Machine-learning estimates, not calculations

bixbyite Y2O3, Ca_Y-Cl_i pair
functional: estimated HSE06
remark: shallow levels aren't counted
transition level above valence band (0/-1): 2.38 eV

HfZrO4 (space group Pc), first-neighbour pair formed by one Ca atom in place of a host Hf atom and the Zr monovacancy, an ordered alloy
functional: ML-predicted HSE06
remark: shallow levels aren't counted
transition level for -2/-3 relative to the VBM: 2.02 eV

beta-Ga2O3 (space group C2/m), Cd replacing a Ga atom next to Sr on the Ga site
functional: estimated HSE06
remark: shallow levels aren't counted
thermodynamic +1/0 level above the valence band: 0.62 eV

cubic diamond (C), nearest-neighbor pair of Sn on the C site and Bi at a C site
functional: estimated HSE06
remark: shallow levels aren't counted
0/-1 charge-state transition energy above the VBM: 3.31 eV

bulk hexagonal BN, H_i defect in the first coordination shell of one F atom in place of a host N atom
functional: estimated HSE06
remark: shallow levels aren't counted
location of ε(+1/0) above the valence band edge: 4.21 eV

α-Al2O3 (space group R-3c), Li occupying one Al site and Li on the Al sublattice side by side
functional: surrogate HSE06
remark: shallow levels aren't counted
-3/-4 level, VBM-referenced: 3.07 eV

wurtzite ZnO, complex of Sn in place of one Zn atom and a Li interstitial
functional: ML-predicted HSE06
remark: shallow levels aren't counted
transition level for +3/+1 relative to the VBM: 1.92 eV

monoclinic HfO2, S on O's site next to Y on Hf's site
functional: ML-HSE06
remark: shallow levels aren't counted
transition level above valence band (+1/-1): 2.29 eV

bulk 2H-MoS2, complex of a Lu atom occupying a Mo site and a S_Mo substitution
functional: ML-HSE06
remark: shallow levels aren't counted
transition level above valence band (-1/-2): 1.24 eV

4H-SiC, B on C's site next to Mg on Si's site
functional: ML-predicted HSE06
remark: shallow levels aren't counted
+2/+1 charge-state transition energy above the VBM: 0.11 eV

2H-WS2, titanium replacing a tungsten atom paired with a Ti_W substitution
functional: ML-predicted HSE06
remark: shallow levels aren't counted
-1/-2 level relative to the VBM: 0.56 eV

sphalerite (ZnS), In_Zn-Sr_Zn complex
functional: ML-estimated HSE06
remark: shallow levels aren't counted
thermodynamic +1/0 level above the valence band: 3.22 eV

rutile GeO2 (space group P42/mnm), nearest-neighbour configuration of C substituting for O and the F interstitial
functional: ML-predicted HSE06
remark: shallow levels aren't counted
transition level above valence band (+5/+3): 0.9 eV

Si-I, As at a site normally held by Si and Co at an interstitial site side by side
functional: ML-HSE06
remark: shallow levels aren't counted
position of the +2/+1 level above the VBM: 0.66 eV

α-quartz SiO2, vacancy on the O sublattice next to K substituting for Si
functional: ML-predicted HSE06
remark: shallow levels aren't counted
location of ε(-2/-3) above the valence band edge: 5.75 eV

monoclinic ZrO2, K_i interstitial beside a Cr interstitial
functional: ML-HSE06
remark: shallow levels aren't counted
+1/0 ionization level above the VBM: 4.58 eV

InGaZnO4 (space group P2/m), arsenic substituting for zinc paired with a chromium interstitial, an ordered alloy
functional: ML-predicted HSE06
remark: shallow levels aren't counted
transition level above valence band (+3/+2): 1.52 eV

zinc-blende GaSb (space group F-43m), N on Sb's site next to Zr on Ga's site
functional: ML-estimated HSE06
remark: shallow levels aren't counted
E(0/-1) − E_VBM: 0.64 eV

rock-salt MgO, N_O-K_i complex
functional: surrogate HSE06
remark: shallow levels aren't counted
thermodynamic +2/+1 level above the valence band: 0.66 eV

β-Si3N4, single Na interstitial in the first coordination shell of Mn at an interstitial site
functional: surrogate HSE06
remark: shallow levels aren't counted
transition level above valence band (+1/0): 4.03 eV

rhombohedral LaAlO3, Sr-on-La substitution and a single Si atom replacing O on neighbouring sites
functional: ML-predicted HSE06
remark: shallow levels aren't counted
ε(+5/+3) referenced to the valence band edge: 2.13 eV

2H-WSe2 (space group P63/mmc), nearest-neighbour configuration of a vacancy left by a missing W atom and Cr at an interstitial site
functional: estimated HSE06
remark: shallow levels aren't counted
transition level above valence band (0/-1): 0.58 eV

α-BeO, one Sc atom in place of a host Be atom and a single Be vacancy side by side
functional: surrogate HSE06
remark: shallow levels aren't counted
thermodynamic -1/-3 level above the valence band: 8.99 eV

wurtzite GaN, F_N substitution paired with Re on the Ga site
functional: surrogate HSE06
remark: shallow levels aren't counted
transition level for +2/+1 relative to the VBM: 1.92 eV

tetragonal SrTiO3, Ti interstitial adjacent to Y at a site normally held by Ti
functional: estimated HSE06
remark: shallow levels aren't counted
thermodynamic +2/+1 level above the valence band: 3.17 eV

zinc-blende GaAs, first-neighbour pair formed by a single Ga vacancy and interstitial Ni
functional: surrogate HSE06
remark: shallow levels aren't counted
transition level above valence band (-2/-3): 1.2 eV

zinc-blende InP, single In vacancy as a nearest neighbour of interstitial O
functional: surrogate HSE06
remark: shallow levels aren't counted
energy of the 0/-1 transition above the valence band top: 0.7 eV

ZrSiO4 (space group I41/amd), complex of a gallium atom occupying a silicon site and an extra, interstitial manganese atom
functional: surrogate HSE06
remark: shallow levels aren't counted
transition level for 0/-1 relative to the VBM: 4.83 eV

bixbyite Sc2O3, Ba_Sc-Ba_Sc complex
functional: ML-estimated HSE06
remark: shallow levels aren't counted
-1/-2 thermodynamic level (from VBM): 1.39 eV

HfSiO4 (space group I41/amd), Zn_Hf substitutional defect and the Sb_Hf substitutional defect on neighbouring sites
functional: ML-predicted HSE06
remark: shallow levels aren't counted
ε(+1/0) − E_V: 0.66 eV

SiGe, ordered as zinc blende (the real alloy is random), nearest-neighbour pair of a vacant Si site and substitutional S on the Si site
functional: ML-estimated HSE06
remark: shallow levels aren't counted
location of ε(0/-1) above the valence band edge: 0.7 eV

bixbyite In2O3 (space group Ia-3), first-neighbour pair formed by a single Cu interstitial and an interstitial F atom
functional: estimated HSE06
remark: shallow levels aren't counted
E(+1/0) − E_VBM: 1.79 eV